Estimated by a model fitted to DFT

## P213 RuSi(100) on Fm-3m SnTe(100)
ML-estimated r2SCAN+rVV10 results
interface separation energy: 1.99 J/m^2

## F-43m ScNiSb(110)/Fm-3m PbSe(110)
ML-estimated r2SCAN+rVV10 results
interface separation energy: 1.95 J/m^2

## Pnnm Zr2Se(100)/Pnnm NiSb2(010)
ML-estimated r2SCAN+rVV10 results
interface separation energy: 1.17 J/m^2

## Pm-3m KHgF3(110)/P4_2/mnm SnO2(110)
ML-estimated r2SCAN+rVV10 results
interface separation energy: 1.66 J/m^2

## Cmce BaSiN2(010)/R-3c InF3(01-12)
ML-estimated r2SCAN+rVV10 results
interface separation energy: 0.75 J/m^2

## Al3Sc(111) on NbO(110) (niobium monoxide structure)
ML-estimated r2SCAN+rVV10 results
remark: this method has passed no lab check, and failed one on pairs that react
work of interfacial separation per unit area: 2.81 J/m^2

## Ba(110) deposited on HfSiO4(101)
ML-estimated r2SCAN+rVV10 results
remark: this method failed a lab check: a work of adhesion's change between two substrates
work of interfacial separation per unit area: 1.39 J/m^2

## Pm-3m TaIr3(111)/P4_2/mnm ZnF2(101)
ML-estimated r2SCAN+rVV10 results
remark: this method failed a lab check: work of separation
interface separation energy: 1.5 J/m^2

## I4_1/a HfGeO4(001)/P2/c MgWO4(010)
ML-estimated r2SCAN+rVV10 results
interface separation energy: 1.57 J/m^2

## P6_3/mmc V2AlC(0001)/Pnma IrSi(101)
ML-estimated r2SCAN+rVV10 results
interface separation energy: 4.87 J/m^2

## R-3m KHoS2(10-14) on P-4m2 InGaSb2(112) [zincblende (110)]
ML-estimated r2SCAN+rVV10 results
interface separation energy: 0.5 J/m^2

## Pd(111) deposited on NiSi2(110)
ML-estimated r2SCAN+rVV10 results
remark: this method has passed no lab check, and failed one on pairs that react
work of interfacial separation per unit area: 4.07 J/m^2

## P4/mmm CoPt(101)/Pm-3m LaMg(111)
ML-estimated r2SCAN+rVV10 results
interface separation energy: 3.37 J/m^2

## Cu(111) deposited on InTaO4(010)
ML-estimated r2SCAN+rVV10 results
remark: this method failed a lab check: a work of adhesion's change between two substrates
work of interfacial separation per unit area: 1.38 J/m^2

## P2_1/m MoTe2(001)/I4/mcm Fe2B(001)
ML-estimated r2SCAN+rVV10 results
interface separation energy: 1.59 J/m^2

## P-6m2 ZrTe(10-11)/R-3m As(0001)
ML-estimated r2SCAN+rVV10 results
interface separation energy: 1.44 J/m^2

## Cmcm NbB(001)/Cmcm FeAl6(100)
ML-estimated r2SCAN+rVV10 results
interface separation energy: 3.83 J/m^2

## P4/mmm BaNb4O6(001)/I-42m Cu2CdGeTe4(110)
ML-estimated r2SCAN+rVV10 results
remark: this method failed a lab check: work of separation
interface separation energy: 0.74 J/m^2

## Pm-3m SrHg(100)/Fm-3m Li2Te(111)
ML-estimated r2SCAN+rVV10 results
remark: this method failed a lab check: work of separation
interface separation energy: 0.66 J/m^2

## Pnma Nb2C(011)/P6/mmm BaAg5(10-10)
ML-estimated r2SCAN+rVV10 results
interface separation energy: 2.08 J/m^2

## P6/mmm YB2(11-20)/Cmcm ZrSi2(001)
ML-estimated r2SCAN+rVV10 results
interface separation energy: 2.24 J/m^2

## Pm-3n Cr3Si(100) on P42/mcm AgTaF6(001)
ML-estimated r2SCAN+rVV10 results
remark: this method failed a lab check: work of separation
interface separation energy: 1.52 J/m^2

## R-3m RbLuS2(10-11)/P-3m1 Sm2O2S(01-11)
ML-estimated r2SCAN+rVV10 results
interface separation energy: 0.63 J/m^2

## P6_3mc InN(10-10)/Fm-3m HoN(100)
ML-estimated r2SCAN+rVV10 results
interface separation energy: 1.46 J/m^2